Surrogate-model predictions

I4/mmm Na2HgO2(110) on Fm-3m K2PdCl6(100) | ML-r2SCAN+rVV10 | work of separation per unit area 0.23 J/m2
Pt2Te3(0001) deposited on hexagonal cadmium sulfide (10-10) | ML-r2SCAN+rVV10 (remark: this method failed a lab check: work of separation) | work of separation per unit area 0.43 J/m2